Surrogate-model predictions

Crystal	Space group	System	Method	Remark	Result
hexagonal BN	-	B on N's site next to Nb on B's site	ML-estimated HSE06	shallow levels aren't counted	ε(+1/0) above the valence band maximum 2.44 eV
4H-SiC	-	Au on C's site next to Pd on Si's site	ML-HSE06	-	neutral binding energy 1.92 eV
Si-I	-	nearest-neighbour pair of an extra Co atom between lattice sites and an interstitial Cl atom	surrogate HSE06	-	binding energy (positive if they attract) (between neutral defects) 0.93 eV
germanium	-	first-neighbour pair formed by interstitial N and Sb at a site normally held by Ge	estimated HSE06	-	binding energy for all-neutral constituents 0.77 eV
wurtzite GaN	-	Be_Ga substitution beside an As_Ga substitution	estimated HSE06	shallow levels aren't counted	location of ε(+1/-1) above the valence band edge 2.92 eV
polar orthorhombic HfO2	Pca21	Nb_Hf-Zr_Hf pair	ML-HSE06	-	binding energy (positive if they attract) (Nb_Hf(-3) + Zr_Hf(-1) → Nb_Hf–Zr_Hf(-4)) 0 eV
hexagonal La2O3	-	Pd in interstitial configuration, q = +2	estimated HSE06	-	migration enthalpy 1.49 eV
wurtzite AlN	P63mc	extra, interstitial manganese atom beside yttrium replacing an aluminum atom	ML-HSE06	shallow levels aren't counted	(+4/+3) level measured from the valence band maximum 0.04 eV
α-Al2O3	-	Cu replacing an Al atom paired with substitutional F on the O sublattice	ML-estimated HSE06	shallow levels aren't counted	CBM-referenced depth of ε(-1/-3) 0.2 eV
zinc-blende GaP	-	Ge on interstitial sites carrying total charge +4	ML-r2SCAN	-	hopping barrier for long-range diffusion 1.87 eV
bulk 2H-WSe2	-	hafnium on the tungsten site beside substitutional cadmium on the tungsten sublattice	estimated HSE06	-	charge-neutral pair binding energy 0.61 eV
InP	F-43m	Nb migration by the vacancy mechanism, zinc-blende, on In's site, paired with a vacancy of In, charge -2	ML-predicted r2SCAN	-	migration barrier 1.8 eV
beta-Ga2O3	C2/m	interstitial Cr next to interstitial F	estimated HSE06	shallow levels aren't counted	0/-1 level, VBM-referenced 4.16 eV
Hf0.5Zr0.5O2 in hafnia's polar orthorhombic form, with Hf and Zr in alternate (001) planes	-	Mn on Hf's site next to a vacancy of Hf	ML-predicted HSE06	shallow levels aren't counted	location of ε(-2/-4) above the valence band edge 2 eV
diamond	-	substitutional As on the C sublattice paired with an extra, interstitial N atom	surrogate HSE06	-	energy lowering upon pairing, As_C(+1) + N_i(+1) → As_C–N_i(+2) -0.88 eV
ZrO2	P21/c	Pd migration by the interstitial mechanism, monoclinic, charge +3	ML-r2SCAN	-	kinetic barrier to long-range diffusion 3.16 eV
WS2	P63/mmc	P migration by the interstitial mechanism, bulk 2H, charge +3	estimated HSE06	-	migration barrier 1.42 eV
cubic GaAs	-	complex of Hf on the Ga site and Re replacing a Ga atom	ML-predicted HSE06	shallow levels aren't counted	(+2/+1) level measured from the valence band maximum 0.34 eV
zinc-blende ZnS	-	K_i-Zn_i complex	ML-estimated HSE06	-	binding energy (attraction positive) for K_i(+1) + Zn_i(+2) → K_i–Zn_i(+3) -0.67 eV
In2O3	-	Ag_In–V_In complex [-4], bixbyite	ML-predicted HSE06	-	energy barrier for diffusion (excluding formation) 2.05 eV
2H-MoS2	P63/mmc	F_S-Si_Mo pair	surrogate HSE06	shallow levels aren't counted	transition level above valence band (-1/-2) 1.42 eV
NiSi	Pnma	vacancy-mediated Mn diffusion, orthorhombic, on Si's site, paired with a vacancy of Si	estimated r2SCAN	-	migration barrier 1.72 eV
β-Si3N4	-	B_Si-Zr_Si pair	surrogate HSE06	-	neutral-state association energy 0.45 eV
Si2N2O	Cmc21	vacancy on the O sublattice as a nearest neighbour of Cd substituting for Si	ML-HSE06	-	energy released by the reaction Cd_Si(0) + v_O(0) → Cd_Si–v_O(0) 4.22 eV